Estimates, from a fitted model

Each compound, then its ML-estimated high-frequency dielectric constant
CeGaS3: 6.1
K₀.₈₅Cs₀.₁₅Br: 2.35
Fe0.38Ni0.62Cr2S4: 13.3
Lu7AsS13: 6.4
CsLaCl₄: 2.93
K4MgN2: 4.18
CuP₄: 12.5
MgY₂O₄: 3.53
MgP₂Sn: 7.9
Zn₅.₂₉InSn₀.₇₁O₈: 3.80
KGaS₂: 4.07
Ba₄Ti₃O₁₀: 4.71
Sn₀.₈₅Ge₀.₁₅O₂: 3.97
AsBaCsO6Pd: 3.76
In₀.₈Al₀.₂N: 6.0
Mg₅NiO₆: 3.22
CaSe₂: 6.7
Ba₂SrMnF₈: 2.20
NiO₄Sm₂: 4.67
PdCl [F4̄3m]: 6.9
BaAl₂Fe₂O₇: 3.37
Y₀.₀₁₆₈Al₀.₅₄₃₂In₀.₀₃Ga₀.₄₁N: 4.57
CaCZnN2: 4.12
GeY4S8: 6.2
LiCaP: 7.1
BaRh₂B₂O₇ [R32]: 4.35
Mg₀.₆₁Nb₁.₃₉Pb₁.₈₃O₆.₃₉: 5.6
As₄Hg₃Se₉: 11.0
Bi₂MnZnO₆: 6.5
KCdSb [Pnma]: 10.6
RbNiO₃: 4.28
NdInN₂: 8.2